Estimates for ideal, clean interfaces

compound, method, remark, work of separation (WoS) [J m⁻²]
monoclinic hafnium triselenide (10-1) with a B2 YAg (110) overlayer, ML-estimated r²SCAN+rVV10, this method failed a lab check: work of separation, 2.78